Surrogate-model predictions

Formula; Functional; Remark; Separation work [J/m²]
trigonal Sm2O2S(0001) with a rhombohedral Bi3Se4(0001) overlayer; estimated r2SCAN+rVV10; this method failed a lab check: work of separation; 0.4